# Neural-network predictions for materials that may not exist (not calculations)

ML-r2SCAN+U shifted to the HSE06 gap run on orthorhombic RbZrMnF7 in Cmcm, orthorhombic finished: direct absorption coefficient at 589 nm = 0.0 per μm
ML-r2SCAN+rVV10 shifted to the HSE06 gap run on Rb2Cs2CdSb2 in R-3m finished: estimated absorption onset relative to the band gap = 0.712 eV
ML-r2SCAN meta-GGA run on tetragonal Y2MgCu4P3 in P-4m2, tetragonal finished: maximum plasma frequency = 3.62 eV
ML-r2SCAN meta-GGA run on Sn5Rh4Pt in R3m finished: visible light transmission (VLT) through a 10 nm film = 30.4 %